Surrogate-model predictions

crystal & theory & interfacial work of separation [J/m2] \\
\hline
Fe3Al2Si4(010) on Na(110) & surrogate r²SCAN+rVV10 & 1.3 \\